ML-HSE06 predicts that carbon at the oxygen position in Sr3CaO4 in Cmmm (remark: further charges may be stable) has an E(0/-1) - E_VBM of 3.24 eV. ML-HSE06 predicts that the phosphorus vacancy in Nb2PS10 in P2_12_12 (remark: further charges may be stable) has an E(0/-1) - E_VBM of 1.09 eV.